Output of a DFT surrogate for real and hypothetical materials (not calculations)

crystal, space group, system, functional, result
tantalum(IV) oxide, "P42/mnm, no. 136", (100)-oriented surface, ML-DFT (r2SCAN), r2SCAN-calculated adsorption energy E_ads for H2O -1.27 eV
NbAu6Sn, "P4/mmm, no. 123", (001)-oriented surface, ML-DFT (r2SCAN), H adsorption energy (r2SCAN) 0.07 eV
In9Ge2PAs6, "Imm2, no. 44", (132)-oriented surface, ML-RPBE, "OH adsorption energy using the revised PBE functional of Hammer, Hansen and Nørskov -0.04 eV"
ScAu5, "Cmmm, no. 65", (131)-oriented surface, an ML model of the study of adsorption in HSE06+D4 (starting from r2SCAN's structures), energy of adsorption of CO from the D4-corrected HSE06 hybrid functional -0.92 eV
LuIr7, "Fm-3m, no. 225", (110)-oriented surface, ML-DFT (r2SCAN), F adsorption energy (r2SCAN) -1.22 eV
Zn12Fe5Cu5, Immm, (101) surface, ML-RPBE, ΔE_Cl (RPBE) -1.20 eV
SrMgCdP2, "P1, no. 1", (-111)-oriented surface, an ML model of the study of adsorption in HSE06+D4 (starting from r2SCAN+rVV10's structures), energy of adsorption of oxygen from D4-corrected HSE06 0.20 eV
Hf4U2B3Ir18, Fm-3m, (111) surface, an ML model of the study of adsorption in HSE06+D4 (starting from r2SCAN's structures), energy of adsorption of CO from the D4-corrected HSE06 hybrid functional -2.37 eV
TmPd2Ge2, Immm, (013) surface, ML-DFT (r2SCAN), N adsorption energy (r2SCAN) -0.38 eV
CaGe2O4, "Cmcm, no. 63", (001)-oriented surface, ML-DFT (r2SCAN), N adsorption energy (r2SCAN) 1.49 eV
Li2CeBiSe4, "P2/m, no. 10", (10-2)-oriented surface, ML-RPBE, ΔE_H (RPBE) 0.57 eV
La3Sc4Ti9, Cm, (010) surface, an ML model of the study of adsorption in HSE06+D4 (starting from r2SCAN+rVV10's structures), energy of adsorption of sulfur from D4-corrected HSE06 -3.88 eV